formula & space group & system & method & remark & result \\
\hline
monoclinic K4 Mo4 O16 Zr1 & #15 & F_O & ML-r2SCAN with HSE06 band edges & further charges may be stable & transition level above valence band (+1/0) 3.88 eV \\
orthorhombic Ca2 Ge5 Rh3(011) surface & #72 & - & ML-r2SCAN & - & surface energy 1.05 J/m² \\
cubic SrZrO3(100) with a hexagonal WC(10-10) overlayer & - & - & ML-r2SCAN+rVV10 with HSE06 band edges & this method failed a lab check & electron barrier 2.60 eV \\
W2ScB2 & P4/mbm & (201) surface & an ML model of the study of adsorption in HSE06 (starting from r2SCAN's structures) & - & adsorption energy of H by HSE06 -1.27 eV \\
tetragonal W2B(211) covered by orthorhombic K2Se3(110) & - & - & ML-r2SCAN+rVV10 & this method failed a lab check & work of separation 2.03 J/m² \\
Hf3ZrO8 & P-1 & F on O's site, in the growth that favours it most & ML-r2SCAN with HSE06 band edges & further charges may be stable & formation energy with Fermi level in mid gap -1.47 eV \\
monoclinic S6 Sr1 W2 & #12 & - & ML-HSEsol & - & predicted band gap 1.51 eV \\
rhombohedral Ce1 I6 K1(11-20) surface & #148 & - & an ML model of the study of adsorption in HSE06 (starting from r2SCAN+rVV10's structures) & - & adsorption energy of CO by HSE06 -0.05 eV \\